Estimates for ideal, clean interfaces

{"compound": "osmium monosilicide (110) deposited on magnesium silicon nitride (100)", "method": "ML-predicted r²SCAN+rVV10", "work of separation [J/m²]": 2.94}
{"compound": "thallium hexachloroplatinate (111) deposited on rubidium telluride (111)", "method": "ML-predicted r²SCAN+rVV10", "work of separation [J/m²]": 0.31}
{"compound": "HoRh(111) deposited on cadmium(10-11)", "method": "ML-predicted r²SCAN+rVV10", "work of separation [J/m²]": 2.58}
{"compound": "germanium monosulfide (100) deposited on tetragonal germanium dioxide (101)", "method": "ML-predicted r²SCAN+rVV10", "work of separation [J/m²]": 0.44}
{"compound": "zinc telluride (100) deposited on cuprous ferrite (01-12)", "method": "ML-predicted r²SCAN+rVV10", "work of separation [J/m²]": 0.74}
{"compound": "Im-3m W(111) on Immm Na2PtO2(001)", "method": "ML-predicted r²SCAN+rVV10", "remark": "this method failed a lab check: work of separation", "work of separation [J/m²]": 1.22}
{"compound": "CuZn(110)/cadmium fluoride (110) interface", "method": "ML-predicted r²SCAN+rVV10", "remark": "this method failed a lab check: a work of adhesion's change between two substrates", "work of separation [J/m²]": 1.13}
{"compound": "zinc orthostannate (100) [spinel (110)] deposited on strontium oxide (100)", "method": "ML-predicted r²SCAN+rVV10", "work of separation [J/m²]": 1.37}
{"compound": "lead(111)/divanadium carbide (110) interface", "method": "ML-predicted r²SCAN+rVV10", "remark": "this method has passed no lab check, and failed one on pairs that react", "work of separation [J/m²]": 2.24}
{"compound": "Fm-3m Ni(110) on P6/mmm YCo5(0001)", "method": "ML-predicted r²SCAN+rVV10", "work of separation [J/m²]": 3.96}
{"compound": "praseodymium oxyiodide (001) deposited on ruthenium disulfide (100)", "method": "ML-predicted r²SCAN+rVV10", "work of separation [J/m²]": 0.49}
{"compound": "tetrapalladium sulfide (001) deposited on copper(110)", "method": "ML-predicted r²SCAN+rVV10", "work of separation [J/m²]": 3.6}
{"compound": "pentaniobium trisilicide (101) deposited on bismuth tantalate (010)", "method": "ML-predicted r²SCAN+rVV10", "remark": "this method failed a lab check: work of separation", "work of separation [J/m²]": 2.42}
{"compound": "MgAl₂C₂(0001) deposited on boron phosphide (111)B", "method": "ML-predicted r²SCAN+rVV10", "work of separation [J/m²]": 2.13}
{"compound": "tungsten diphosphide (010) deposited on sodium(110)", "method": "ML-predicted r²SCAN+rVV10", "work of separation [J/m²]": 1.44}
{"compound": "P63/mmc Pt2B(0001) on Pm-3m Sc3InN(110)", "method": "ML-predicted r²SCAN+rVV10", "work of separation [J/m²]": 3.25}
{"compound": "copper(111) deposited on LaGa₂(10-12)", "method": "ML-predicted r²SCAN+rVV10", "work of separation [J/m²]": 2.26}
{"compound": "Pa-3 CuS2(100) on Fm-3m Co2MnGa(110)", "method": "ML-predicted r²SCAN+rVV10", "work of separation [J/m²]": 2.35}
{"compound": "P63/mmc La(0001) on Pm-3m RbAu(110)", "method": "ML-predicted r²SCAN+rVV10", "remark": "this method failed a lab check: work of separation", "work of separation [J/m²]": 1.22}
{"compound": "CuAu(101)/hafnium carbide (110) interface", "method": "ML-predicted r²SCAN+rVV10", "remark": "this method has passed no lab check, and failed one on pairs that react", "work of separation [J/m²]": 3.64}
{"compound": "cerium(001)/calcium tungstate (112) interface", "method": "ML-predicted r²SCAN+rVV10", "remark": "this method failed a lab check: a work of adhesion's change between two substrates", "work of separation [J/m²]": 1.5}
{"compound": "Nb₃Si₂(111) deposited on chromium aluminum carbide (0001)", "method": "ML-predicted r²SCAN+rVV10", "work of separation [J/m²]": 4.73}
{"compound": "Ta₂AlC(0001) deposited on TiAlN₂(001) [rock salt (100)]", "method": "ML-predicted r²SCAN+rVV10", "work of separation [J/m²]": 3.29}
{"compound": "zirconium dodecaboride (100) deposited on neodymium monoselenide (100)", "method": "ML-predicted r²SCAN+rVV10", "work of separation [J/m²]": 2.12}
{"compound": "tantalum iridium telluride (001) deposited on Zr₃AlN(001)", "method": "ML-predicted r²SCAN+rVV10", "work of separation [J/m²]": 1.49}
{"compound": "nickel germanide (101) deposited on KYS₂(10-14)", "method": "ML-predicted r²SCAN+rVV10", "remark": "this method failed a lab check: work of separation", "work of separation [J/m²]": 1.08}
{"compound": "P6/mmm ScB2(0001) on Fm-3m LaTe(100)", "method": "ML-predicted r²SCAN+rVV10", "work of separation [J/m²]": 2.66}
{"compound": "fcc cobalt(111) deposited on zirconium(0001)", "method": "ML-predicted r²SCAN+rVV10", "work of separation [J/m²]": 4.45}
{"compound": "Sr₃BiN(110) deposited on barium zirconate (110)", "method": "ML-predicted r²SCAN+rVV10", "work of separation [J/m²]": 0.68}
{"compound": "zinc silicon nitride (010) deposited on indium fluoride (10-14)", "method": "ML-predicted r²SCAN+rVV10", "work of separation [J/m²]": 2.48}
{"compound": "SrCaSi(100) deposited on yttrium oxyfluoride (0001)", "method": "ML-predicted r²SCAN+rVV10", "work of separation [J/m²]": 0.47}
{"compound": "chromium tetraboride (101) deposited on LaPt₂(110)", "method": "ML-predicted r²SCAN+rVV10", "work of separation [J/m²]": 3.04}